formula  space group  functional  remark  result
(Dy,W)O_x-inserted amorphous SiO2/HfO2 (inserted cations: 75% Dy, 25% W)  -  ML-r2SCAN  a learned potential made the glass; this method failed a lab check; the HfO2 is largely crystalline  threshold shift -0.265 V
BaTiO3/Ca0.5Pb0.5Hf0.5Ge0.5O3 on GdScO3(001)  -  an ML model of a dielectric-dependent hybrid + SOC  this method failed a lab check  electron barrier from the first layer into the second 2.07 eV
Na2VBr4  Cmmm, No. 65  ML-r2SCAN+U+rVV10  -  hole mass 11.6 m_e
Nb3Co16Sn3Pd20  Pm, No. 6  ML-r2SCAN  -  bulk modulus 179 GPa